Surrogate-model predictions

surrogate r²SCAN+rVV10 gives Pm-3m NbO(100) on P63mc KSnAs(10-10) (remark: this method failed a lab check: work of separation) a work of separation W_sep of 1.95 J/m^2.
surrogate r²SCAN+rVV10 gives TiSi2(021) [Cmcm] covered by Ir(111) [Fm-3m] a work of separation W_sep of 4.58 J/m^2.
surrogate r²SCAN+rVV10 gives NaCl(100) [Fm-3m] covered by MoP2(111) [Cmc2_1] (remark: this method failed a lab check: work of separation) a work of separation W_sep of 0.3 J/m^2.
surrogate r²SCAN+rVV10 predicts that Pnma Sr2Ge(001) on R-3m NaYS2(10-14) has a work of separation W_sep of 0.83 J/m^2.
surrogate r²SCAN+rVV10 gives ZrO2(110) [Pca2_1] covered by AuI(001) [P4_2/ncm] a work of separation W_sep of 0.4 J/m^2.
surrogate r²SCAN+rVV10 predicts that P4/mmm NbIr(100) on Fm-3m BaSe(100) (remark: this method failed a lab check: work of separation) has a work of separation W_sep of 1.51 J/m^2.
surrogate r²SCAN+rVV10 gives the Ti-terminated Ti3AlC2(0001) (312 MAX structure)/Pb(111) interface (remark: this method has passed no lab check, and failed one on pairs that react) a work of separation W_sep of 2.69 J/m^2.
surrogate r²SCAN+rVV10 predicts that YZn(111) [Pm-3m] covered by Ni2In3(01-11) [P-3m1] has a work of separation W_sep of 2.4 J/m^2.
surrogate r²SCAN+rVV10 gives La2Pd2O5(100) [P4_2/m] covered by HfSi(001) [Pnma] (remark: this method failed a lab check: work of separation) a work of separation W_sep of 1.99 J/m^2.
surrogate r²SCAN+rVV10 predicts that CaMoO4(101) [I4_1/a] covered by CoSn2(100) [I4/mcm] (remark: this method failed a lab check: work of separation) has a work of separation W_sep of 0.53 J/m^2.
surrogate r²SCAN+rVV10 gives Imm2 Cu2GeTe3(101) on P21/m MoTe2(001) a work of separation W_sep of 0.46 J/m^2.
surrogate r²SCAN+rVV10 predicts that CdSe(10-10) [P6_3mc] covered by BaPd(010) [Cmcm] (remark: this method failed a lab check: work of separation) has a work of separation W_sep of 1.41 J/m^2.
surrogate r²SCAN+rVV10 gives SrF2(110) [Fm-3m] covered by K2SiF6(110) [Fm-3m] a work of separation W_sep of 0.46 J/m^2.
surrogate r²SCAN+rVV10 predicts that Cu3VSe4(110) [P-43m] covered by Sb2S3(100) [Pnma] has a work of separation W_sep of 0.54 J/m^2.
surrogate r²SCAN+rVV10 gives Ba3As2O8(01-12) [R-3m] covered by Li2ZrF6(10-10) [P-31m] a work of separation W_sep of 0.59 J/m^2.
surrogate r²SCAN+rVV10 gives Pt3Sn(111) on Nb-ended Nb2AlC(0001) (211 MAX structure) (remark: this method has passed no lab check, and failed one on pairs that react) a work of separation W_sep of 4.86 J/m^2.